Machine-learning estimates, not calculations

A pair made of Al replacing Hf and F replacing O in hafnium silicate (space group I4_1/amd) was studied in ML-predicted DFT-HSE06 (remark: shallow levels aren't counted), where its (+/0) thermodynamic transition level above the valence band edge equals 0.25 eV. Within surrogate DFT-HSE06, interstitial Cu next to interstitial H in cubic Sc2O3 (space group Ia-3) (remark: shallow levels aren't counted) is found to have a (3+/2+) thermodynamic transition level above the valence band edge of 1.95 eV. Within surrogate DFT-HSE06, a pair made of Ca replacing Hf and Si replacing O in monoclinic hafnium oxide (remark: shallow levels aren't counted) is found to have a (4+/2+) thermodynamic transition level above the valence band edge of 2.41 eV. Within ML-estimated DFT-HSE06, a pair made of Ca replacing Ce and a Fe interstitial in cubic ceria is found to have a binding energy of the complex (energy cost of separating the pair) for Ca_Ce²⁻ + Fe_i⁺ → (Ca_Ce–Fe_i)⁻ of 0.83 eV. Within surrogate DFT-r2SCAN, migration of the Co_Si–V_Si pair in fluorite-type nickel disilicide is found to have a migration barrier of 1.9 eV. Within ML-DFT-HSE06, a pair made of a substitutional Se dopant and a substitutional Si dopant in cubic diamond (carbon) is found to have a binding energy of the complex (energy cost of separating the pair) for Se_C²⁺ + Si_C⁰ → (Se_C–Si_C)²⁺ of -0.85 eV. A pair made of Sc replacing Si and a Mn interstitial in 4H-silicon carbide was studied in ML-predicted DFT-HSE06, where its binding energy of the complex (energy cost of separating the pair) for Sc_Si⁻ + Mn_i²⁺ → (Sc_Si–Mn_i)⁺ equals 1.65 eV. Within ML-predicted DFT-HSE06, a pair made of C replacing O and a Li interstitial in bixbyite indium oxide (space group Ia-3) is found to have a binding energy of the complex (energy cost of separating the pair) for C_O²⁺ + Li_i⁺ → (C_O–Li_i)³⁺ of -0.47 eV. A pair made of Cl replacing O and Sc replacing La in A-type lanthanum oxide was studied in ML-DFT-HSE06, where its binding energy of the complex (energy cost of separating the pair) for Cl_O³⁺ + Sc_La⁰ → (Cl_O–Sc_La)³⁺ equals 0.87 eV. A pair made of Lu replacing Mg and Zr replacing Mg in magnesium oxide was studied in estimated DFT-HSE06, where its binding energy of the complex (energy cost of separating the pair) for Lu_Mg⁺ + Zr_Mg⁰ → (Lu_Mg–Zr_Mg)⁺ equals 0.37 eV. Within surrogate DFT-HSE06, a pair made of a substitutional Ag dopant and a substitutional Ga dopant in germanium is found to have a binding energy of the complex (energy cost of separating the pair) for Ag_Ge⁻ + Ga_Ge⁻ → (Ag_Ge–Ga_Ge)²⁻ of 0.09 eV. Within ML-estimated DFT-HSE06, migration of the C interstitial in silicon (-2 charge state) is found to have a migration barrier of 0.76 eV. Within ML-predicted DFT-HSE06, Mg on Sn's site next to interstitial H in rutile SnO2 (space group P42/mnm) (remark: shallow levels aren't counted) is found to have a (+/0) thermodynamic transition level above the valence band edge of 0.65 eV. Within ML-DFT-HSE06, migration of the C interstitial in cadmium telluride (+2 charge state) is found to have a migration barrier of 0.97 eV. Pd migration by the interstitial mechanism in Ga2O3 (space group C2/m) (β-phase, charge +2) was studied in ML-predicted DFT-r2SCAN, where its migration barrier equals 0.89 eV. Within surrogate DFT-HSE06, a pair made of C replacing Al and Mn replacing Al in α-alumina (remark: shallow levels aren't counted) is found to have a (3+/2+) thermodynamic transition level below the conduction band edge of 7.42 eV. Within estimated DFT-HSE06, As on N's site next to Sc on Al's site in wurtzite AlN (space group P63mc) is found to have a binding energy of the complex (energy cost of separating the pair) for As_N⁰ + Sc_Al⁰ → (As_N–Sc_Al)⁰ of -0.05 eV. Within ML-DFT-r2SCAN, migration of the Ca_Ni–V_Ni pair in nickel is found to have a migration barrier of 1.49 eV. Within ML-predicted DFT-r2SCAN, Mo migration by the vacancy mechanism in ZrO2 (space group P21/c) (monoclinic, on Zr's site, paired with a vacancy of Zr, charge -2) is found to have a migration barrier of 3.08 eV. A pair made of Be replacing Ti and a Be interstitial in rutile titanium dioxide was studied in ML-predicted DFT-HSE06, where its binding energy of the complex (energy cost of separating the pair) for neutral pair from neutral constituents equals 5.99 eV. Within estimated DFT-HSE06, migration of the Al interstitial in bulk 2H-molybdenum disulfide (-1 charge state) is found to have a migration barrier of 1.25 eV. Within ML-predicted DFT-r2SCAN, migration of the Mo_Au–V_Au pair in gold is found to have a migration barrier of 0.55 eV. Re on Ti's site next to a vacancy of Sr in tetragonal SrTiO3 (space group I4/mcm) was studied in surrogate DFT-HSE06, where its binding energy of the complex (energy cost of separating the pair) for Fermi level at the host's own trapped hole's level equals 0.21 eV. Ba on Hf's site next to C on O's site in HfZrO4 (space group Pc) (an ordered alloy) was studied in ML-predicted DFT-HSE06, where its binding energy of the complex (energy cost of separating the pair) for Ba_Hf²⁻ + C_O⁶⁺ → (Ba_Hf–C_O)⁴⁺ equals 3.33 eV.